Machine-learning estimates, not calculations

- PtSe2(0001) deposited on V2AlC(0001): ML-r2SCAN+rVV10 work of separation 2.57 J/m²
- LaGa2(0001) deposited on V(111): ML-r2SCAN+rVV10 work of separation 4.54 J/m²
- P6/mmm HfB2(0001) on Cmcm YSi(111): ML-r2SCAN+rVV10 work of separation 3.25 J/m²
- RuAl(110)/BN(0001) (layered boron nitride structure) interface: ML-r2SCAN+rVV10 (remark: this method failed its lab check) work of separation 0.67 J/m²
- Yb(111) deposited on AlP(111)A: ML-r2SCAN+rVV10 (remark: this method failed a lab check: work of separation) work of separation 1.78 J/m²
- Hf3Te2(001) deposited on cubic TaN(100): ML-r2SCAN+rVV10 work of separation 0.83 J/m²
- α-W(110) deposited on K2SiF6(110): ML-r2SCAN+rVV10 (remark: this method failed a lab check: work of separation) work of separation 0.45 J/m²
- PbSe(100) deposited on FeSi(100): ML-r2SCAN+rVV10 work of separation 1.78 J/m²
- BaB2Se6(001) deposited on TmNiSb(110): ML-r2SCAN+rVV10 work of separation 1.14 J/m²
- Ag(110) deposited on BiInO3(100): ML-r2SCAN+rVV10 (remark: this method failed a lab check: work of separation) work of separation 1 J/m²
- TbMg(110) deposited on RbCl(110): ML-r2SCAN+rVV10 (remark: this method failed a lab check: work of separation) work of separation 0.47 J/m²
- Ru5Si3(100) deposited on Ru(10-11): ML-r2SCAN+rVV10 work of separation 5.2 J/m²
- Fm-3m Xe(100) on R-3m KErTe2(10-11): ML-r2SCAN+rVV10 work of separation 0.11 J/m²
- Pm-3m TiIr3(100) on F-43m LuNiSb(100): ML-r2SCAN+rVV10 (remark: this method failed a lab check: work of separation) work of separation 3.82 J/m²
- TiSi2(010) [Fddd] deposited on HoAs(100): ML-r2SCAN+rVV10 work of separation 1.47 J/m²
- Pt3Sn(111)/Si-terminated RuSi(111) (caesium chloride type) interface: ML-r2SCAN+rVV10 (remark: this method has passed no lab check, and failed one on pairs that react) work of separation 3.26 J/m²
- NiGe(101) deposited on Cu(110): ML-r2SCAN+rVV10 work of separation 3.19 J/m²
- La2O2S(0001) deposited on Ag2BaSnS4(010): ML-r2SCAN+rVV10 work of separation 0.42 J/m²
- Pnma Ni2Ge(001) on P3121 BeF2(10-10): ML-r2SCAN+rVV10 (remark: this method failed a lab check: work of separation) work of separation 0.62 J/m²
- Pm-3m SmRh(110) on Pm-3m LaCd(100): ML-r2SCAN+rVV10 work of separation 2.25 J/m²
- LiPd(0001) deposited on CrB4(100): ML-r2SCAN+rVV10 work of separation 3.61 J/m²
- Bi(0001)/VB(111) (CrB type) interface: ML-r2SCAN+rVV10 (remark: this method has passed no lab check, and failed one on pairs that react) work of separation 1.23 J/m²
- NiB(110) deposited on NdMg2(111): ML-r2SCAN+rVV10 work of separation 3.39 J/m²
- ErMg(111) deposited on LuIr2(111): ML-r2SCAN+rVV10 work of separation 4.57 J/m²